Machine-learned estimates follow: all values approximate what the named method would give, and none is a calculation or measurement. Some random noise has been added.

In the case of Ga substituting for Si where V3Ge meets Si(111) (remark: an idealized interface), the segregation energy per dopant atom from ML-r2SCAN is -1.2 eV.
For Al substituting for Ge at the interface that Ge(111) forms with Ni3Ge (remark: an idealized interface), the ML-r2SCAN dopant segregation energy (positive if the dopant prefers the semiconductor interior to every interface site) is -0.8 eV.
The segregation energy (dopant energy at the best interface site minus that inside the semiconductor) obtained with ML-r2SCAN for an extra Fe atom between lattice sites at an interface site in the ZrSi2 (C49)/Si(110) stack (remark: an idealized interface) is -2.4 eV.
The predicted interfacial segregation energy (energy at the preferred interface site, taking the semiconductor interior as zero) for Sn occupying one Si site at the boundary between Si(001) and a film of ZrAg (remark: an idealized interface), using ML-r2SCAN, is about -0.92 eV.
